Neural-network predictions for real and hypothetical materials (not simulated directly).

Task: estimate the ML-r²SCAN result for Si in dilute solid solution in gallium [P63/mmc, no. 194].
Answer: enthalpy of solution from the pure element 0.74 eV